Machine-learning estimates, not calculations

Q: What does ML-predicted hybrid DFT (HSE06) give for a La_Al-Be_i pair in 2H-AlN?
A: The binding energy (positive if they attract) (La_Al(0) + Be_i(0) → La_Al–Be_i(0)) is 0.41 eV.

Task: estimate the ML-hybrid DFT (HSE06) result for a Ga_B-v_N pair in BN (F-43m).
Answer: binding energy (positive if they attract) (Fermi level at mid-gap) 2.04 eV

Task: estimate the ML-predicted hybrid DFT (HSE06) result for a Pd_Si-Sn_Si pair in Si-I.
Answer: binding energy (positive if they attract) (Fermi level at mid-gap) 0.24 eV

Task: estimate the ML-estimated hybrid DFT (HSE06) result for a Nb_Hf-Zr_Hf pair in monoclinic HfO2 (P2_1/c).
Answer: binding energy (positive if they attract) (Nb_Hf(-1) + Zr_Hf(0) → Nb_Hf–Zr_Hf(-1)) 0.02 eV